A fitted model's guesses for possibly hypothetical materials

crystal & theory & remark & predicted Tauc gap [eV] \\
\hline
amorphous Ta47Zr34Hf19 oxide & ML-r2SCAN with HSE06's shift & a learned potential made the glass; this method failed a lab check & 4.81 \\
Al18Sb75Te7 glass (at.%) & ML-r2SCAN with HSE06's shift & a learned potential made the glass; this method failed a lab check & 0.47 \\
amorphous La67Te28Co5 oxide & ML-r2SCAN with HSE06's shift & a learned potential made the glass; this method failed a lab check & 3.82 \\
amorphous Nb88Si8La4 oxide & ML-r2SCAN with HSE06's shift & a learned potential made the glass; this method failed a lab check & 4.20 \\
SiO2–MgO–GeO2 glass (58 mol% SiO2, 35 mol% MgO, 7 mol% GeO2) & ML-r2SCAN with HSE06's shift & a learned potential made the glass; this method failed a lab check & 5.55 \\
In58Ge8Sb25P9 glass (at.%) & ML-r2SCAN with HSE06's shift & a learned potential made the glass; this method failed a lab check & 0.36 \\
Ga36Sb22Te25Se17 glass (at.%) & ML-r2SCAN with HSE06's shift & a learned potential made the glass; this method failed a lab check & 0.78 \\
Ta2O5–ZrO2–La2O3–SiO2 glass (32.1 mol% Ta2O5, 33.6 mol% ZrO2, 13.9 mol% La2O3, 20.4 mol% SiO2) & ML-r2SCAN with HSE06's shift & a learned potential made the glass; this method failed a lab check & 4.99 \\
TiO2–B2O3 glass (90.1 mol% TiO2, 9.9 mol% B2O3) & ML-r2SCAN with HSE06's shift & a learned potential made the glass; this method failed a lab check & 4.03 \\
Si0.33Ta0.29Zr0.19B0.19O0.94N0.74 glass & ML-r2SCAN with HSE06's shift & a learned potential made the glass; this method failed a lab check & 3.52 \\
Ag7Se93 glass (at.%) & ML-r2SCAN with HSE06's shift & a learned potential made the glass; this method failed a lab check & 1.06 \\
Bi35Te42S23 glass (at.%) & ML-r2SCAN with HSE06's shift & a learned potential made the glass; this method failed a lab check & 0.98 \\